Estimated by a model fitted to DFT

With ML-predicted r2SCAN+rVV10, we obtain for a V3B4 (112) (Immm)/TaB2 (10-11) (P6/mmm) stack a work of separation of 3.48 J/m².

Calculations on a Pt3Te4 (0001) (R-3m)/In (101) (I4/mmm) stack with ML-predicted r2SCAN+rVV10 yield a work of separation of 0.68 J/m².

Calculations on a Ga (010)/YB6 (111) stack with ML-predicted r2SCAN+rVV10 (remark: this method has passed no lab check, and failed one on pairs that react) yield a work of separation of 1.22 J/m².

With ML-predicted r2SCAN+rVV10, we obtain for a La10Si8O3 (10-10) (P6/mmm)/TaRu (110) (P4/mmm) stack a work of separation of 3.11 J/m².

With ML-predicted r2SCAN+rVV10, we obtain for a Ru2Si (100) (Pnma)/W (111) (Pm-3n) stack a work of separation of 7.16 J/m².

Calculations on a TiTc (111) (Pm-3m)/TmMg (100) (Pm-3m) stack with ML-predicted r2SCAN+rVV10 yield a work of separation of 3.56 J/m².

Calculations on a WC (10-10) (P-6m2)/Co2FeSi (111) (Fm-3m) stack with ML-predicted r2SCAN+rVV10 yield a work of separation of 5 J/m².

With ML-predicted r2SCAN+rVV10, we obtain for a ZrSi2 (010) (Cmcm)/W2C (101) (Pbcn) stack a work of separation of 4.68 J/m².